At the ML-r²SCAN level, monoclinic Er1 Mo6 Te8 W3 in C2/m (remark: 4f levels left out) shows an estimated band gap of 0.00 eV.